Approximate values: calculated results with some random noise added.

For Mn in the Co matrix (T = 400 K), the most negative segregation energy expected from approximate DFT (r2SCAN) is about -0.81 eV.
When Sn in the Ag matrix (T = 500 K) is treated with approximate DFT (r2SCAN), the most negative segregation energy is about -0.32 eV.
For Sc in the Pt matrix (T = 500 K), the most negative segregation energy expected from approximate DFT (r2SCAN) is -0.41 eV.
If approximate DFT (r2SCAN) is used for Rh in the Ta matrix (T = 400 K), the resulting most negative segregation energy is -0.4 eV.
For a system consisting of Ti in the Cu matrix (T = 900 K), the approximate DFT (r2SCAN) most negative segregation energy is about -0.4 eV.
The most negative segregation energy for F in the Mo matrix (T = 600 K), according to approximate DFT (r2SCAN), is about -2.92 eV.
